| Compound | Symmetry | Method | Result |
|---|---|---|---|
| Ga2AgAsSe2 | #119 | ML-HSE06 with spin-orbit coupling where it matters, averaged at 300 K, over all directions | average hole effective mass (HSE06) 0.58 m_e |
| BeGeO3 | #39 | ML-r²SCAN | effective mass (holes) 2.82 m_e |
| Sc2MgO4 | #71 | ML-r2SCAN+rVV10 | effective mass (holes) 2.15 m_e |
| ScSnSbS5 | P21/m | ML-r2SCAN+rVV10 | effective mass (holes) 0.88 m_e |
| InGa2P3 | Cc | ML-r²SCAN | effective mass (holes) 0.46 m_e |
| BeHgTe2 | #115 | ML-r2SCAN+rVV10 | effective mass (holes) 0.40 m_e |
| BaHo2Te4 | Pnma | ML-r2SCAN+rVV10 | effective mass (holes) 0.51 m_e |
| BaSbF5 | P4/nmm | ML-r2SCAN+rVV10 | effective mass (holes) 4.0 m_e |